| compound | space group | case | method | remark | result |
|---|---|---|---|---|---|
| cubic Ag$_3$AuSeS | I2$_1$3 | Cr$_{Ag}$ center, growth conditions most conducive to defect formation | ML-r2SCAN with HSE06 band edges | further charges may be stable | formation energy ΔE$_f$ with the Fermi level at the center of the bandgap 1.45 eV |
| Ba2TiO4 | I4/mmm | interstitial H | an ML model of the study of a defect (r2SCAN, against HSE06's band edges) | further charges may be stable | ΔE$_f$ of the defect at midgap under optimal growth conditions for its formation 0.18 eV |
| hexagonal silicon carbide (SiC) | P6$_3$mc | Ge$_{Si}$ center | an ML model of the study of a defect (r2SCAN, against HSE06's band edges) | further charges may be stable | ΔE$_f$ of the defect at midgap under optimal growth conditions for its formation 0.81 eV |
| monoclinic Mg$_3$Se$_2$S | Cc | Li$_{i}$ center | an ML model of the study of a defect (r2SCAN+rVV10, against HSE06's band edges) | further charges may be stable | ΔE$_f$ of the defect at midgap under optimal growth conditions for its formation -0.45 eV |
| CsHSO4 | P21/m | S vacancy, in the growth that favours it most | ML-r2SCAN with HSE06 band edges | further charges may be stable | formation energy ΔE$_f$ with the Fermi level at the center of the bandgap 4.01 eV |
| Tl2NaErCl6 | Fm-3m | Er vacancy, in the growth that favours it most | ML-r2SCAN+rVV10 with HSE06 band edges | further charges may be stable | formation energy ΔE$_f$ with the Fermi level at the center of the bandgap 0.55 eV |
| hexagonal barium aluminate (BaAl$_2$O$_4$) | P6$_3$ | O$_{i}$ center, growth conditions most conducive to defect formation | ML-r2SCAN with HSE06 band edges | further charges may be stable | formation energy ΔE$_f$ with the Fermi level at the center of the bandgap 1.83 eV |
| tetragonal Ca$_3$ZnO$_4$ | P4/mmm | Nb$_{Ca}$ center | an ML model of the study of a defect (r2SCAN, against HSE06's band edges) | further charges may be stable | ΔE$_f$ of the defect at midgap under optimal growth conditions for its formation -0.04 eV |
| orthorhombic AgAlTeSe | I2$_1$2$_1$2$_1$ | Se$_{Te}$ center, growth conditions most conducive to defect formation | ML-r2SCAN+rVV10 with HSE06 band edges | further charges may be stable | formation energy ΔE$_f$ with the Fermi level at the center of the bandgap 0.04 eV |
| tetragonal AgAl$_3$As$_2$Se$_2$ | P$\bar{4}$m2 | Mg$_{Al}$ center, growth conditions most conducive to defect formation | ML-r2SCAN with HSE06 band edges | further charges may be stable | formation energy ΔE$_f$ with the Fermi level at the center of the bandgap 0.61 eV |
| orthorhombic HfGeS$_3$ | Pnma | Ge$_{Hf}$ center, growth conditions most conducive to defect formation | ML-r2SCAN+rVV10 with HSE06 band edges | further charges may be stable | formation energy ΔE$_f$ with the Fermi level at the center of the bandgap 0.47 eV |
| monoclinic MgSr$_5$Te$_6$ | C2/m | V$_{Sr}$ center, growth conditions most conducive to defect formation | ML-r2SCAN+rVV10 with HSE06 band edges | further charges may be stable | formation energy ΔE$_f$ with the Fermi level at the center of the bandgap 0.69 eV |
| Cd2ZnSe2S | Cmc21 | interstitial H, in the growth that favours it most | ML-r2SCAN+rVV10 with HSE06 band edges | further charges may be stable | formation energy ΔE$_f$ with the Fermi level at the center of the bandgap 1.45 eV |
| pyrochlore-type lanthanum zirconate | - | F$_{O}$ center, growth conditions most conducive to defect formation | ML-r2SCAN with HSE06 band edges | further charges may be stable | formation energy ΔE$_f$ with the Fermi level at the center of the bandgap -1.31 eV |
| monoclinic ZnSiAsP | Cc | Si$_{Zn}$ center, growth conditions most conducive to defect formation | ML-r2SCAN with HSE06 band edges | further charges may be stable | formation energy ΔE$_f$ with the Fermi level at the center of the bandgap 1.34 eV |
| rhombohedral Br$_2$Te$_2$Se | R$\bar{3}$m | V$_{Se}$ center, growth conditions most conducive to defect formation | ML-r2SCAN+rVV10 with HSE06 band edges | further charges may be stable | formation energy ΔE$_f$ with the Fermi level at the center of the bandgap 0.79 eV |